Estimates, from a fitted model

For each compound: ML-estimated heat of formation [eV/atom]; ML-estimated Debye temperature θ_D [K]
EuAl1.92Sb0.08 (Fd-3m, no. 227), -0.49 308
AgSe, -0.10 152
Rb2NaNdCl6, -2.43 192
HSbF6, -2.23 213
LaGe3, -0.58 288
Ir(SeO4)2 (C2/m), -0.67 279
NaCoO (I4/mmm, no. 139), -1.18 359
Rb2NaLaBr6, -2.12 143
Mg2Si3 (Pnnm, no. 58), -0.05 480
La2Zn3Fe3Sn5Rh3, -0.47 270
Mn7Se4, -0.46 262
Ba2Nb2O7, -3.18 372
K2Zn4Y4O11, -2.80 424
In6Ag9Sb4P5, -0.08 174
ZnH5ClO2, -0.99 275
Cu8GeO6 (F-43m), -0.81 253
TiNi2H, -0.39 424
PS3, -0.24 204
K3AsPr6O13, -3.09 355
In21Pd8 (I41/a, no. 88), -0.41 232
RhAuO3, -0.53 333
BiS0.43Se0.57I, -0.38 131
Br2I4PtRb2, -0.97 115
Ce2Pr, -0.07 136